# ML estimates for possibly hypothetical materials (not calculations)

Pb3GeO8 in Pm was studied in ML-DFT (r2SCAN), where its shear modulus equals 47.8 GPa. Within ML-r2SCAN+U, Mn₂(HAsO₃)F₂ in P3m1 (at 300 kelvin) is found to have an isotopically pure lattice thermal conductivity of 3.7 W/(m K). Within ML-r2SCAN with HSE06 band edges, a vacant Ge site (Va_{Ge}) in Y₂SrGeO₆ in R3̄ (under the most favorable growth conditions for the defect) (remark: further charges may be stable) is found to have a formation energy with Fermi level in mid gap of 2.72 eV. GeTeS in P21/c was studied in ML-DFT (r2SCAN), where its electronic permittivity by r2SCAN equals 7.50. Within ML-DFT (r2SCAN), La₃AlO₆(110) surface in Cmc2₁ is found to have an ionization potential of 4.79 eV. A neutral vacant O site (Va_{O}) in NaUSiO₅ in C2/c (O-rich regime) was studied in ML-r2SCAN+U, where its defect formation energy equals 5.25 eV. Within ML-DFT (r2SCAN), La₂NiPdMg in P2₁/m is found to have a plasma frequency of 2.77 eV. Within ML-r2SCAN+rVV10, Os(0001)/PtTe₂ monolayer is found to have a unrelaxed work of separation of 1.83 J/m².